Surrogate-model predictions

compound, case, functional, remark, result
ordered zinc-blende InGaAs2, "migration of the Al interstitial, charge state +1", ML-estimated r2SCAN meta-GGA, -, migration barrier 0.95 eV
2H-tungsten diselenide, complex of substitutional Zn on the W site and substitutional Ta on the W site (Zn_W–Ta_W), estimated HSE06 hybrid DFT, shallow levels aren't counted, (0/−) thermodynamic transition level above the valence band edge 0.2 eV